ML estimates for real and hypothetical materials:

Crystal; Functional; Remark; Result
GaSb/Al₀.₉₃₇₅In₀.₀₆₂₅As heterojunction grown on InAs₀.₆₈₇₅Sb₀.₃₁₂₅(001); ML-HSE06 + spin-orbit coupling; this method failed a lab check; conduction band step from the first layer to the second layer -0.07 eV
N3Sn on amorphous SiO2; ML-r²SCAN; a learned potential made the glass; unrelaxed work of adhesion 0.62 J m⁻²